Calculated results with some random noise added

Task: estimate the approximate DFT-HSE06 result for the Al-N pair (Al_Si–N_O) in alpha-quartz SiO2 (space group P3221).
Answer: pairing energy (positive = bound) for Al_Si^-1 + N_O^0 → (Al_Si–N_O)^-1 -0.35 eV

Q: What does approximate DFT-HSE06 give for the Sr-vacancy pair (Sr_Hf–v_O) in HfZrO4 (space group Pc) (ordered mixed crystal)?
A: The pairing energy (positive = bound) for neutral defects is 7.51 eV.

Q: What does approximate DFT-HSE06 give for the Zr-N pair (Zr_Al–N_i) in wurtzite AlN (space group P63mc)?
A: The pairing energy (positive = bound) for Zr_Al^+1 + N_i^-1 → (Zr_Al–N_i)^0 is 1.54 eV.

Task: estimate the approximate DFT-HSE06 result for the Fe-H pair (Fe_Ga–H_i) in monoclinic Ga2O3.
Answer: (+2/+1) level's depth below the conduction band minimum 3.97 eV

Q: What does approximate DFT-HSE06 give for S on C's site next to a vacancy of Si in 4H-SiC (space group P63mc) (remark: S_C–v_Si can rearrange into a lower defect)?
A: The (-1/-2) level relative to the valence band maximum is 2.31 eV.

Q: What does approximate DFT-HSE06 give for the F-vacancy pair (F_O–v_Hf) in HfO2 (space group Pca21) (remark: F_O–v_Hf(+1) can rearrange into a lower defect; the host may rearrange around F_O–v_Hf(+1); F_O–v_Hf can rearrange into a lower defect; v_Hf(0) can rearrange into a lower defect; the host may rearrange around v_Hf(0); v_Hf can rearrange into a lower defect)?
A: The pairing energy (positive = bound) for Fermi level at the host's own trapped hole's level is 0.79 eV.

Q: What does approximate DFT-HSE06 give for a vacancy of O next to a vacancy of O in monoclinic ZrO2 (space group P21/c)?
A: The pairing energy (positive = bound) for neutral defects is -0.28 eV.

Q: What does approximate DFT-HSE06 give for the As-Mn pair (As_N–Mn_Ga) in wurtzite GaN (space group P63mc)?
A: The pairing energy (positive = bound) for As_N^0 + Mn_Ga^+1 → (As_N–Mn_Ga)^+1 is 1.3 eV.